Values estimated by a neural network for real and hypothetical materials.

| Crystal | Space group | System | Functional | Remark | Result |
|---|---|---|---|---|---|
| PtGa₃Zn₅Ti | R-3m | - | ML-r2SCAN | - | ΔEf -0.3 eV atom⁻¹ |
| PrInO3 | Pnma | (011) surface, from the bulk band edges | ML-r2SCAN | 4f levels left out | ionization energy 5.5 eV |
| Ba2Ta2S7 | Cmc21 | Ba migration by the vacancy mechanism, charge: 2, path: the easiest | ML-HSE06 on a learned potential's paths | - | migration barrier Em 1.1 eV |
| Ba₃Li₂Te₂F₄ (116) surface | I4/mmm | - | ML-r2SCAN | - | γ_surf 0.5 J m-2 |
| Co–CdSe(0001) interface | - | - | ML-r2SCAN | - | energy per unit interface area 1.8 J m-2 |
| Sr₀.₅Pb₀.₅ZrO₃–Sr₀.₅Pb₀.₅Hf₀.₇₅Ti₀.₂₅O₃ heterointerface (substrate: KTaO₃(001)) | - | - | an ML model of a dielectric-dependent hybrid + spin-orbit coupling | this method failed a lab check | valence band offset Ev(Sr₀.₅Pb₀.₅ZrO₃) − Ev(Sr₀.₅Pb₀.₅Hf₀.₇₅Ti₀.₂₅O₃) 0.1 eV |
| mercuric selenide (HgSe) | P3₂21 | point defect F_Se, in the growth that favours it most | ML-r2SCAN+rVV10 with HSE06 band edges | further charges may be stable | defect formation energy with EF halfway between the VBM and CBM 0.8 eV |
| SrAs₈ (010) surface | P-1 | from the bulk band edges | ML-HSE06 | - | ionization energy 4.4 eV |